At the ML-r2SCAN level, dilute-limit Si incorporation in fcc titanium shows a heat of solution with respect to the pure elemental solute of -1.4 eV.